Learned estimates of DFT results for known or invented materials (not simulated directly):

MgNi3Si5 (P-43m) by ML-DFT-r2SCAN → K0 147 GPa
LaAuBi2 (Cmcm) by ML-r²SCAN+rVV10 → K0 68 GPa
Ba8FeCu4Au2S5 (R3m) by ML-DFT-r2SCAN → K0 40.6 GPa
Ba5Sn3Ge6PdRh4 (P-6m2) by ML-DFT-r2SCAN → K0 65 GPa
Y2SO6 (P321) by ML-DFT-r2SCAN → K0 144 GPa
C18H42Ta4O4 (P-1) by ML-r²SCAN+rVV10 → K0 12.1 GPa
Ac6NpS12 (R-3) by ML-DFT-r2SCAN → K0 56 GPa
Ca6OSe3S2 (P-43m) by ML-r²SCAN+rVV10 → K0 54 GPa
YNiIrO2 (I-4m2) by ML-DFT-r2SCAN → K0 169 GPa
Y3Co7B2 (P63/mmc) by ML-DFT-PBEsol → K0 168 GPa
Er2PTe2 (P-3m1) by ML-r²SCAN+D4 → K0 33.4 GPa
TbTc15Ge7BiAs15 (Cmcm) by ML-r²SCAN+rVV10 → K0 172 GPa